| formula | symmetry | system | method | result |
|---|---|---|---|---|
| orthorhombic ZrSiO4 (zirconium silicate) | Cmmm | Ti substitutional on Zr | ML-r2SCAN, against HSE06's band edges | deepest defect energy level (above the VBM or below the CBM, whichever is closer) 0.89 eV |
| rhombohedral Tl6SnI8 | R-3 | - | ML-r2SCAN+rVV10 | energy separation to the next conduction band 0.13 eV |
| tetragonal PbHfO4 | I4_1md | at 300 K | ML-r²SCAN | phonon frequency at which cumulative κ_lat reaches 90% of the total 168 cm^-1 |
| cubic Cu2Hg2SeF6 | Fd-3m | - | ML-r²SCAN | root mean square (RMS) electron velocity on the Fermi surface 1.50 ×10⁵ m/s |
| monoclinic Ga6RhSn5 | C2/m | - | ML-r²SCAN | R(650 nm) 73.0 % |
| PAs3S6 | P21/m | (012) surface, from the bulk band edges | ML-r2SCAN+rVV10 | electron affinity 4.57 eV |
| cubic V6IrAs | Pm-3 | - | ML-r²SCAN | root mean square (RMS) electron velocity on the Fermi surface 2.04 ×10⁵ m/s |
| rhombohedral LiVO3 (lithium metavanadate) | R3c | - | ML-r2SCANh, of the electrons alone, at long wavelengths | birefringence magnitude 0.276 |
| monoclinic Sr8IrRu2 | Cm | - | ML-r²SCAN | ρλ product along the best axis 34.1 ×10⁻¹⁶ Ω m² |
| orthorhombic Ti4In7Cu4Rh | Pma2 | - | ML-r²SCAN | ρλ product along the best axis 17.2 ×10⁻¹⁶ Ω m² |
| SrGe7B12 | R-3 | - | ML-r²SCAN | elastic tensor component C11 311 GPa |
| cubic MnPdCuSn | F-43m | - | ML-r²SCAN | solar absorptance of an opaque sample 40.4 % |